| Compound | Space group | Functional | Modulus of rigidity (G) [GPa] |
|---|---|---|---|
| Zn19Ni19TeO40 | Pm | ML-r2SCAN+U | 70 |
| Ag2PdTe8Se8 | P-4b2 | ML-r2SCAN+rVV10 | 9.8 |
| YNb3O6 | Cmc21 | ML-DFT (r2SCAN) | 92 |
| Sr2Pb3WO11 | P-1 | ML-DFT (r2SCAN) | 37.4 |
| thorium monotelluride | Fm-3m | ML-r2SCAN+rVV10 | 23.5 |
| Ta3Ni | P42/n | ML-DFT (r2SCAN) | 73 |
| NdMnSiH | P4/nmm | ML-DFT (r2SCAN) | 60 |
| TaRu2Hg | P4/mmm | ML-DFT (r2SCAN) | 95 |
| ReRhSi2 | Fm-3m | ML-DFT-PBEsol | 89 |
| Y6SiNi2B20 | Pnma | ML-DFT (r2SCAN) | 160 |
| Ca3Hf2Nb2S12 | Pn-3 | ML-r2SCAN+U | 26.8 |
| Ba3RaSb2O9 | P-1 | ML-DFT (r2SCAN) | 31.1 |